Surrogate-model predictions

1. Rh2P (111)/CrB4 (100) junction: ML-estimated r2SCAN+rVV10 work of separation per unit area 3.88 J m-2
2. Pt (100)/Mn2Au (103) junction: ML-estimated r2SCAN+rVV10 work of separation per unit area 4.28 J m-2
3. ZrRu (110)/CaZrO3 (001) junction: ML-estimated r2SCAN+rVV10 (remark: this method failed a lab check: work of separation) work of separation per unit area 2.33 J m-2
4. P6/mmm ThIr5(0001) on F-43m YNiSb(110): ML-estimated r2SCAN+rVV10 (remark: this method failed a lab check: work of separation) work of separation per unit area 3.68 J m-2
5. Ta (110) bonded to MgGa2O4 (001): ML-estimated r2SCAN+rVV10 (remark: this method failed a lab check: a work of adhesion's change between two substrates) interface separation energy 1.78 J m-2
6. Ta2N (0001)/Rh (111) junction: ML-estimated r2SCAN+rVV10 work of separation per unit area 6.39 J m-2
7. Fm-3m Pd(100) on Im-3m Li(110): ML-estimated r2SCAN+rVV10 work of separation per unit area 3.38 J m-2
8. Pt (111) bonded to LiYF4 (101): ML-estimated r2SCAN+rVV10 (remark: this method failed a lab check: a work of adhesion's change between two substrates) interface separation energy 0.53 J m-2
9. Cmce Ga(100) on Fm-3m Rh(110): ML-estimated r2SCAN+rVV10 work of separation per unit area 4.43 J m-2
10. Ni3N (0001)/CaF2 (111) junction: ML-estimated r2SCAN+rVV10 (remark: this method failed a lab check: work of separation) work of separation per unit area 0.61 J m-2
11. P63/mmc NiSb(10-11) on Fm-3m SnTe(100): ML-estimated r2SCAN+rVV10 (remark: this method failed a lab check: work of separation) work of separation per unit area 1.42 J m-2
12. ferroelectric orthorhombic ZrO2 (100)/Bi12GeO20 (100) junction: ML-estimated r2SCAN+rVV10 work of separation per unit area 1.56 J m-2
13. ZrSiSe (001)/NbB (001) junction: ML-estimated r2SCAN+rVV10 work of separation per unit area 1.39 J m-2
14. AgMg (110) bonded to Mo-ended Mo3Si (001): ML-estimated r2SCAN+rVV10 (remark: this method has passed no lab check, and failed one on pairs that react) interface separation energy 2.3 J m-2
15. NbTe4 (100)/hexagonal CdS (10-10) junction: ML-estimated r2SCAN+rVV10 (remark: this method failed a lab check: work of separation) work of separation per unit area 0.3 J m-2
16. PtGe (001)/YPd3 (100) junction: ML-estimated r2SCAN+rVV10 work of separation per unit area 3.04 J m-2
17. I4/mmm RbAgO(110) on Fd-3m Si(110): ML-estimated r2SCAN+rVV10 work of separation per unit area 0.95 J m-2
18. RuAl(110) on Si2N2O(110) (sinoite structure): ML-estimated r2SCAN+rVV10 (remark: this method failed its lab check) interface separation energy 2.1 J m-2
19. LaPt2 (111)/cubic PbTiO3 (110) junction: ML-estimated r2SCAN+rVV10 (remark: this method failed a lab check: work of separation) work of separation per unit area 2.17 J m-2
20. Fm-3m Cu(111) on C2/m TiO(20-1): ML-estimated r2SCAN+rVV10 work of separation per unit area 2.41 J m-2
21. Zr2Si (211)/PrHg (100) junction: ML-estimated r2SCAN+rVV10 work of separation per unit area 2.43 J m-2
22. P4/mmm FeNi(001) on Pnma ZrGe(110): ML-estimated r2SCAN+rVV10 work of separation per unit area 3.04 J m-2
23. Pd4Se (110)/Cu3Sn (100) junction: ML-estimated r2SCAN+rVV10 work of separation per unit area 3.13 J m-2
24. NaF (100)/SiC2N4 (110) junction: ML-estimated r2SCAN+rVV10 work of separation per unit area 0.14 J m-2